Surrogate-model predictions

ML-predicted r2SCAN+rVV10 gives Fm3̄m CaSe(100) covered by Pnma IrGe(001) (remark: this method failed a lab check: work of separation) a work of separation (WoS) of 0.77 J/m^2. ML-predicted r2SCAN+rVV10 gives Pmmn CrSBr(001) covered by I4/mcm Mo₅Si₃(101) (remark: this method failed a lab check: work of separation) a work of separation (WoS) of 0.65 J/m^2.